Rough figures, taken from calculations and perturbed at random.

Result for a nearest-neighbor Ge_{Ga}–C_{O} pair in monoclinic Ga2O3 (remark: C_O–Ge_Ga(+5) may not be converged; the host may rearrange around C_O–Ge_Ga(+5)), approximate PBE0 level, transition level above valence band (+5/+1): about 1.6 eV.
Question: For a nearest-neighbor V_{Al}–Y_{Al} pair in corundum (Al2O3) (remark: Y_Al–v_Al(+2) can rearrange into a lower defect; the host may rearrange around Y_Al–v_Al(+2); Y_Al–v_Al(+1) can rearrange into a lower defect; the host may rearrange around Y_Al–v_Al(+1); Y_Al–v_Al can rearrange into a lower defect), what is the transition level above valence band (+2/+1) in approximate HSE06? Answer: 1.10 eV.
For a system consisting of TcZr on amorphous ZrO2 (remark: a learned potential made the glass), the approximate r2SCAN unrelaxed work of separation is about 3.63 J/m².
System: the In0.5Al0.5P/GaAs0.6875P0.3125 heterojunction, pseudomorphic on GaAs(001); functional: approximate HSE06 + spin-orbit coupling; electron barrier from the first layer into the second: about 0.05 eV.
The predicted hole barrier for Mo(110)/single-layer ZrS3 (remark: the sheet didn't stay whole; this method failed a lab check: a barrier's change between two contacts, against spectra), using approximate r2SCAN+rVV10 with HSE06 band edges, is about 1.74 eV.
In this work, the hole barrier for monolayer ZrS2 on Sc(0001) (remark: the sheet didn't stay whole; this method failed a lab check: a barrier's change between two contacts, against spectra) at the approximate r2SCAN+rVV10 with HSE06 band edges level is 1.72 eV.
At the approximate HSE06 level, the transition level above valence band (0/-1) for the point defect V_{Si} in 4H-SiC (P63mc) (remark: v_Si can rearrange into a lower defect) is 1.73 eV.
The approximate dielectric-dependent hybrid + spin-orbit coupling functional places the hole barrier from the first layer into the second for the β-In0.25Ga1.75O3/β-Al0.25In0.25Ga1.5O3 heterojunction, pseudomorphic on β-Ga2O3(−201) (remark: this method failed a lab check: barrier for holes) at about 0.20 eV.
For a nearest-neighbor C_{N}–Al_{Si} pair in Si2N2O (Cmc21) (remark: the host may rearrange around Al_Si–C_N(+2)), we find the approximate HSE06 metastable transition level below conduction band (+2/+1) to be 5.17 eV.
For I4/mcm Ta5Si3(110) on R-3c AlF3(01-12) (remark: this method failed a lab check: a barrier's change between two metals on one substrate), the approximate r2SCAN+rVV10 with HSE06 band edges hole barrier is about 8.06 eV.
We consider a nearest-neighbor V_{In}–Hf_{In} pair in indium gallium zinc oxide (InGaZnO4) (P2/m, alloy with ordered site occupancy) (remark: Hf_In–v_In can rearrange into a lower defect; the host may rearrange around v_In(0)), for which the approximate HSE06 binding energy (positive if they attract) (between neutral defects) is about 2.31 eV.
Going by approximate dielectric-dependent hybrid + spin-orbit coupling, the hole barrier from the first layer into the second for the KNbO3/CaZrO3 heterojunction, pseudomorphic on KTaO3(001) should be about 0.54 eV.
Using approximate HSE06, we find that the energy relative to the main interface site (in place of P, in the third atomic layer of In0.5Ga0.5P) for Te substituting for P at the In0.5Al0.5P/In0.5Ga0.5P(001) heterointerface (1.55×10¹⁴ cm⁻²) is 0.0 eV.
Here the transition level above valence band (+1/0) for a nearest-neighbor Ti_{Al}–C_{N} pair in wurtzite AlN is given by approximate HSE06 as 0.98 eV.
With the approximate PBE0 functional, the transition level above valence band (0/-1) for the point defect N_{O} in o-HfO2 (Pca21) works out to about 2.23 eV.
In the approximate HSE06 description of a nearest-neighbor H_{i}–C_{As} pair in cubic BAs, the binding energy (positive if they attract) (between neutral defects) is about 2.27 eV.
